Predictions of a model fitted to DFT for possibly hypothetical materials

Within ML-r²SCAN, MnIr (I-4) is found to have a negative ratio of transverse to axial strain of 0.27.
Within ML-r2SCAN+U, Ni2Fe3Sb(AsO4)6 (R3) is found to have a negative ratio of transverse to axial strain of 0.32.
CrNb2Te4 (P6_3/mmc) was studied in ML-r²SCAN, where its negative ratio of transverse to axial strain equals 0.24.
Within ML-r²SCAN, Sr5Ge4 (C2/m) is found to have a negative ratio of transverse to axial strain of 0.21.
Within ML-r²SCAN, Sn3CuAl3Si2 (P-62m) is found to have a negative ratio of transverse to axial strain of 0.35.
Within ML-r2SCAN+U, Zn3CoFe8O16 (P-4m2) is found to have a negative ratio of transverse to axial strain of 0.32.
Within ML-r²SCAN, AuGaS2 (Cc) is found to have a negative ratio of transverse to axial strain of 0.26.
Within ML-r²SCAN, Ti3Ru3SiAs2 (P-62m) is found to have a negative ratio of transverse to axial strain of 0.30.
Within ML-r²SCAN, PdSe (Pnma) is found to have a negative ratio of transverse to axial strain of 0.38.
YRhGa4 (Cmcm) was studied in ML-r²SCAN, where its negative ratio of transverse to axial strain equals 0.31.
Ca2ScMgSe4 (P2/m) was studied in ML-r²SCAN, where its negative ratio of transverse to axial strain equals 0.23.
Within ML-r²SCAN, CsLiN2H4S2O6 (P-1) is found to have a negative ratio of transverse to axial strain of 0.29.
Within ML-r²SCAN, Ca8H2As4O (I4/mmm) is found to have a negative ratio of transverse to axial strain of 0.19.
Within ML-r²SCAN, Ca4ZrRu3O12 (P4/n) is found to have a negative ratio of transverse to axial strain of 0.31.
Within ML-r²SCAN, Mg12BiO15 (Cmc2_1) is found to have a negative ratio of transverse to axial strain of 0.26.
La2Zr2In12AgPd (P3m1) was studied in ML-r²SCAN, where its negative ratio of transverse to axial strain equals 0.29.
Sr2TiMoO6 (I4/mmm) was studied in ML-r2SCAN+U, where its negative ratio of transverse to axial strain equals 0.28.
ZrTiSi2Bi2 (P4mm) was studied in ML-r²SCAN, where its negative ratio of transverse to axial strain equals 0.21.
Within ML-r²SCAN, BaNi2Ga3 (Cmcm) is found to have a negative ratio of transverse to axial strain of 0.28.
Ag3AsO4 (silver arsenate) (R3c) was studied in ML-r²SCAN, where its negative ratio of transverse to axial strain equals 0.43.
MgTiPdPt (F-43m) was studied in ML-r²SCAN, where its negative ratio of transverse to axial strain equals 0.39.
NaY7AuSe7 (Cmce) was studied in ML-r²SCAN, where its negative ratio of transverse to axial strain equals 0.27.
Sc3Mn3Nb10B18 (Pmmn) was studied in ML-r²SCAN, where its negative ratio of transverse to axial strain equals 0.18.
Within ML-r²SCAN, Mg4CeIrSi2 (P-6m2) is found to have a negative ratio of transverse to axial strain of 0.23.